Output of a DFT surrogate for known or invented materials.

We ran ML-r2SCAN on a learned potential's paths on Cr vacancy diffusion in monoclinic gadolinium chromium carbide (Gd2Cr2C3) (C2/m) (path: the easiest) and found that its barrier height for migration is 2.46 eV. When Gd vacancy diffusion in orthorhombic gadolinium niobium oxide (Gd3NbO7) (Cmcm) (ion charge: 3, path: the easiest) is calculated with ML-HSE06 on a learned potential's paths, the barrier height for migration is 2.19 eV. When diffusion of interstitial O in tetragonal zirconium titanium oxide (Zr3TiO8) (I-42m) (ion charge: 2, path: the easiest) is calculated with ML-HSE06 on a learned potential's paths, the barrier height for migration is 0.82 eV. We ran ML-HSE06 on a learned potential's paths on O migration by the interstitial mechanism in LiAg3O2 (Ibam) (path: the easiest) and found that its barrier height for migration is 1.00 eV. We ran ML-r2SCAN on a learned potential's paths on diffusion of interstitial Ni in monoclinic CaNi3O25P6Th3 (Cm) (ion charge: 2, path: the easiest) and found that its barrier height for migration is 1.16 eV. We ran ML-r2SCAN on a learned potential's paths on O vacancy diffusion in monoclinic Gd2O6Se (C2/c) (ion charge: -2, path: the easiest) and found that its barrier height for migration is 0.54 eV. When Sc vacancy diffusion in monoclinic scandium titanium oxide (ScTi2O4) (P21/c) (ion charge: 2, path: the easiest) is calculated with ML-r2SCAN+U on a learned potential's paths, the barrier height for migration is 1.76 eV. When O vacancy diffusion in tetragonal barium tin oxide (Ba2SnO4) (I4/mmm) (ion charge: -2, path: the easiest) is calculated with ML-r2SCAN on a learned potential's paths, the barrier height for migration is 0.57 eV. We ran ML-r2SCAN on a learned potential's paths on diffusion of interstitial Ru in orthorhombic ruthenium silicide (RuSi) (Cmcm) (path: the easiest) and found that its barrier height for migration is 1.06 eV. When Si vacancy diffusion in orthorhombic GeSi3Ti2 (C2221) (path: the easiest) is calculated with ML-r2SCAN on a learned potential's paths, the barrier height for migration is 0.49 eV. When C vacancy diffusion in orthorhombic hafnium titanium carbide (Hf2Ti3C) (Pbcm) (path: the easiest) is calculated with ML-r2SCAN on a learned potential's paths, the barrier height for migration is 2.75 eV. We ran ML-HSE06 on a learned potential's paths on Ca migration by the interstitial mechanism in CaO (Fm-3m) (charge: 2, path: the easiest) and found that its barrier height for migration is 0.76 eV.